Task: estimate the ML-DFT-r2SCAN result for Na2Al2Sb2Se9 (Pbam) (at 300 K).
Answer: thermal diffusivity α (lattice only) 0.378 mm²/s

Q: What does ML-DFT-r2SCAN give for Zr2Ni3Zn (Cmmm)?
A: The reflectance (λ = 450 nm) is 48.5 %.

Q: What does ML-DFT-r2SCAN give for Sr8Ca7AuO16 (P-1)?
A: The phonon free energy at 600 K is -96 meV/atom.

Q: What does ML-r2SCAN+U give for Nb2CrO6 (Pbcn)?
A: The largest site-resolved magnetic moment is 2.79 μ_B.

Q: What does ML-r2SCAN+rVV10 and r2SCAN give for SrAu2F12 (C2)?
A: The magnitude of dh is 0.77 pC/N.

Task: estimate the ML-DFT-r2SCAN result for TmNiCoGe2 (P4/nmm).
Answer: rms Fermi velocity ⟨v_F²⟩^(1/2) 4.57 ×10⁵ m/s

Task: estimate the ML-r2SCAN + SOC result for AuCsCr2O8 (Cmme).
Answer: VB spin splitting 0.00 meV

Task: estimate the ML-DFT-r2SCAN result for Pd5Co4Si (P3).
Answer: C33 266 GPa

Task: estimate the ML-r2SCAN + SOC result for KMnH3 (P1).
Answer: VB spin splitting 2.50 meV

Q: What does ML-DFT-r2SCAN give for Sc12Al3GeRu8 (P4/mmm)?
A: The calculated density is 6.07 g cm⁻³.

Task: estimate the ML-r2SCAN shifted to the HSE06 gap result for Ca4MgZnP4O16 (P212121).
Answer: direct contribution to the absorption coefficient at 589 nm 0.0 per μm

Task: estimate the ML-r2SCAN shifted to the HSE06 gap result for NaMnP (P4/nmm).
Answer: ordinary index no at 589 nm (E ⊥ c) 3.59

Task: estimate the ML-DFT-r2SCAN result for NbV10InSi8Rh (Cmc21).
Answer: transverse wave speed cT 4.29 km s⁻¹

Task: estimate the ML-r2SCAN+rVV10 result for vacancy-ordered double perovskite Rb2TiBr6 (at 300 K).
Answer: median phonon scattering time for heat-carrying modes 2.60 ps

Q: What does ML-DFT-r2SCAN give for PdCu4Au (P21/m)?
A: The magnetic transition temperature (MFA) is 88 K.

Q: What does ML-DFT-r2SCAN give for Ba4W3TeO16 (P-4)?
A: The sum of infrared (IR) band intensities is 15282 km/mol.